1. ZrSe2 monolayer on a Nb2CS2 electrode: ML-r²SCAN+rVV10 with HSE06 band edges (remark: this method failed a lab check) φBn 0.74 eV
2. As2S3(201) (C2/m, monoclinic), from the bulk band edges: ML-HSE06 ionization potential (IP) 5.89 eV
3. Au(111) bonded to B-terminated VB2(0001): ML-r²SCAN+rVV10 (remark: this method failed a lab check) work of separation W_sep 2.31 J/m^2
4. BiSnTe3 (R-3, rhombohedral), neutral vacancy on the tellurium sublattice, Te-rich: ML-r²SCAN+rVV10 E_f 1.28 eV
5. Bi2CaRh(001) (Cmcm, orthorhombic): ML-r²SCAN+rVV10 E_surf 0.70 J/m^2
6. Si1−xGex (x = 0.5625)/Si1−xGex (x = 0.5) heterostructure (substrate: Si0.15625Ge0.84375(001)): ML-HSE06 + spin-orbit coupling (remark: this method failed a lab check) valence-band edge of Si0.4375Ge0.5625 above that of Si0.5Ge0.5 0.04 eV
7. NbAs(101) (I41md) on top of FeGa3(101) (P42/mnm): ML-r²SCAN+rVV10 with HSE06 band edges (remark: this method failed a lab check) φBn 0.32 eV
8. crystalline Mo3AlN4 gate electrode on a-SiO2: ML-r2SCAN (remark: a learned potential made the glass) unrelaxed interfacial separation energy per unit area 1.10 J/m^2